Surrogate-model predictions

Within ML-estimated HSE06, magnesium at a silicon site beside gold replacing a silicon atom in silicon is found to have a binding energy (positive if they attract) (Au_Si(+1) + Mg_Si(0) → Au_Si–Mg_Si(+1)) of 2.06 eV. A Mn interstitial beside N in place of one O atom in α-Al2O3 was studied in ML-estimated HSE06, where its charge-conserving binding energy for N_O(-1) + Mn_i(+2) → N_O–Mn_i(+1) equals 2.13 eV. A nearest-neighbor pair of a Sb_Hf substitution and substitutional Ga on the Zr sublattice in Hf0.5Zr0.5O2 in hafnia's polar orthorhombic form, with Hf and Zr in alternate (001) planes was studied in surrogate HSE06, where its binding energy of the -4 complex equals -0.02 eV. The Na_i-Te_i pair in zinc-blende ZnTe was studied in ML-predicted HSE06, where its energy gain upon Na_i(+1) + Te_i(0) → Na_i–Te_i(+1) equals 0.25 eV. Within ML-estimated HSE06, the nearest-neighbour configuration of interstitial Si and the B-on-Ge substitution in SiGe, ordered as zinc blende (the real alloy is random) is found to have an energy gain upon B_Ge(-1) + Si_i(0) → B_Ge–Si_i(-1) of 0.63 eV. Within estimated HSE06, the Ti_i-Ti_i pair in anatase TiO2 is found to have a fixed-charge binding energy for Ti_i(+2) + Ti_i(+2) → Ti_i–Ti_i(+4) of -0.08 eV. Within estimated HSE06, the Y-on-Zr substitution adjacent to Na occupying one Si site in ZrSiO4 (space group I41/amd) is found to have a binding energy of the pair in charge state +1 of 0.81 eV. Sb on Mo's site next to interstitial C in 2H-MoS2 (space group P63/mmc) was studied in ML-estimated HSE06, where its binding energy with the Fermi level at the conduction band's bottom equals 0.17 eV. Substitutional Br on the N sublattice paired with Y replacing a Si atom in β-Si3N4 was studied in estimated HSE06, where its binding energy (positive if they attract) (Br_N(+2) + Y_Si(-1) → Br_N–Y_Si(+1)) equals 1.84 eV. Ga on Si's site next to Mg on C's site in 3C-SiC was studied in estimated HSE06, where its pair binding energy for a Fermi level at mid-gap equals 1.12 eV. The Cd_Ga substitutional defect and Fe occupying one Ga site on neighbouring sites in β-Ga2O3 (space group C2/m) was studied in ML-predicted HSE06, where its charge-conserving binding energy for Cd_Ga(-1) + Fe_Ga(0) → Cd_Ga–Fe_Ga(-1) equals 0.05 eV. A nearest-neighbor pair of interstitial hydrogen and yttrium on the silicon site in hafnon (HfSiO4) was studied in ML-estimated HSE06, where its complex binding energy for total charge +2 equals 0.42 eV. A vacancy left by a missing O atom and the Li_Al substitutional defect on neighbouring sites in rhombohedral LaAlO3 (space group R-3c) was studied in ML-predicted HSE06, where its binding energy in the neutral charge state equals 6.94 eV. A Ni atom at an interstitial site beside a W atom occupying a Hf site in monoclinic HfO2 was studied in surrogate HSE06, where its complex binding energy, W_Hf(0) + Ni_i(0) → W_Hf–Ni_i(0) equals 0.48 eV. Si at a site normally held by O and substitutional Se on the O site on neighbouring sites in rutile GeO2 was studied in estimated HSE06, where its reaction energy gain for Se_O(0) + Si_O(0) → Se_O–Si_O(0) equals 0.93 eV. Within surrogate HSE06, Li occupying one In site in the first coordination shell of the C_As substitutional defect in CuAu-I ordered InGaAs2 (an ordered alloy) is found to have a binding energy (positive if they attract) (C_As(-1) + Li_In(0) + h⁺ → C_As–Li_In(0)) of 0.12 eV.